Estimates from a network trained on simulations (not simulated directly)

ML-HSE gives Rb2Pu2ZrO6 (space group C2/m) a predicted band gap E_g of 2.4 eV.
ML-HSE predicts that La4W6O23Sb (space group P1) has a predicted band gap E_g of 1.5 eV.
ML-HSE predicts that ZrSn2O6 (space group P42/mnm) has a predicted band gap E_g of 4.0 eV.
ML-HSE predicts that LuInO3 (space group Pm-3m) has a predicted band gap E_g of 2.4 eV.
ML-HSE predicts that Y3Ga5GeO14 (space group P321) has a predicted band gap E_g of 5.3 eV.
ML-HSE gives CsMg2Cd2As3 (space group I4) a predicted band gap E_g of 1.3 eV.
ML-HSE predicts that Ba2SiSb3Ir4 (space group Cmmm) has a predicted band gap E_g of 0.0 eV.
ML-DD-RSH-CAM with r²SCAN's spin-orbit coupling gives Cs28HgCd7P14 (space group R-3) a predicted band gap E_g of 1.7 eV.
ML-HSE gives LaAlWO6 (space group P-31c) a predicted band gap E_g of 4.5 eV.
ML-DD-r²SCANH with spin-orbit coupling gives Nb2PS10 (space group P21212) a predicted band gap E_g of 2.8 eV.
ML-HSE gives Rb3Mg10Te8P15S26 (space group P1) a predicted band gap E_g of 1.8 eV.
ML-HSE gives Ba2SrV12Cr6F36 (space group P4/m) a predicted band gap E_g of 2.2 eV.
ML-HSE gives Cd2Ge(OH)8 (space group P21/c) a predicted band gap E_g of 4.6 eV.
ML-HSE predicts that Rb8K8Pb15PdCl48 (space group P1) has a predicted band gap E_g of 2.3 eV.
ML-HSE gives Au2InGaTe4 (space group I222) a predicted band gap E_g of 1.2 eV.
ML-HSE gives Li2CdTiO4 (space group I-42m) a predicted band gap E_g of 4.7 eV.